Neither calculated nor measured, every value below is a machine-learned model's estimate of what the named method would find. Some random noise has been added.

In the case of the vacancy-Mo pair (V_Si–Moᵢ) in diamond cubic Si, the binding energy (isolated defects minus complex) for neutral defects from ML-estimated DFT-HSE06 is 3.11 eV.
This section concerns a single boron interstitial trapped by the vacancy-centred B2V cluster in diamond cubic Si (Fd-3m), whose interstitial binding energy (relative to the existing neutral cluster and a distant neutral interstitial, positive if bound) in ML-estimated DFT-HSE06 is 5.40 eV.
Property: binding energy (positive if they attract) (between neutral defects); system: a complex of a substitutional Pt dopant and a substitutional Cl dopant in α-germanium; ML-estimated DFT-HSE06 value: about 1.5 eV.
According to ML-estimated DFT-HSE06, the E$_b$ for neutral defects (isolated defects minus complex) for Ga on Ge's site next to interstitial S in zinc-blende SiGe (F-43m, an ordered alloy) equals 0.7 eV.
If ML-estimated DFT-HSE06 is used for a vacancy whose nearest neighbours include three Al and one Bi in diamond cubic elemental silicon (#227), the resulting overall cluster binding energy (all species neutral, positive when more stable than the fully separated parts) is about 5.1 eV.
The entry for iron on the germanium site complexed with platinum on the germanium site in zincblende SiGe (an ordered alloy) records the ML-estimated DFT-HSE06 association energy for neutral pair from neutral constituents (> 0 is attractive) as 0.1 eV.
The ML-estimated DFT-HSE06 number for the binding energy Eb (neutral pair from neutral constituents, energy released on pairing) of the Te-Al pair (Te_Ge–Al_i) in diamond-cubic Ge (Fd-3m, no. 227) is 1.1 eV.
